Task: estimate the ML-r²SCAN result for Ni<sub>2</sub>Si on top of 6H-SiC (0001).
Answer: interface energy 1.93 J/m^2

Task: estimate the ML-r²SCAN result for Ti<sub>2</sub>AlN on top of BP (110).
Answer: interface energy -0.22 J/m^2

Q: What does ML-r²SCAN give for ScRh3 on O-terminated diamond(111)?
A: The interface energy is -3.71 J/m^2.

Q: What does ML-r²SCAN give for Hf<sub>5</sub>Si<sub>3</sub> on top of c-BN (001)?
A: The interface energy is 3.24 J/m^2.

Task: estimate the ML-r²SCAN result for HfGe<sub>2</sub> on top of β-Ga<sub>2</sub>O<sub>3</sub> (-201).
Answer: interface energy -2.29 J/m^2

Q: What does ML-r²SCAN give for Gd<sub>3</sub>Si<sub>5</sub> on top of ZnO (0001)?
A: The interface energy is -3.55 J/m^2.

Task: estimate the ML-r²SCAN result for ZrZn<sub>2</sub> on top of InAlP<sub>2</sub> (001).
Answer: interface energy -0.14 J/m^2

Q: What does ML-r²SCAN give for LaSn3 on GaSb(110)?
A: The interface energy is 0.14 J/m^2.

Task: estimate the ML-r²SCAN result for Nb3Ga on Ga2AsP(110).
Answer: interface energy 0.55 J/m^2

Q: What does ML-r²SCAN give for Gd on top of In<sub>2</sub>AsP (110)?
A: The interface energy is -3.68 J/m^2.

Task: estimate the ML-r²SCAN result for Sc<sub>3</sub>RuC<sub>4</sub> on top of InAlP<sub>2</sub> (110).
Answer: interface energy -0.19 J/m^2

Q: What does ML-r²SCAN give for PtSn<sub>2</sub> on top of AlGaSb<sub>2</sub> (001)?
A: The interface energy is 0.47 J/m^2.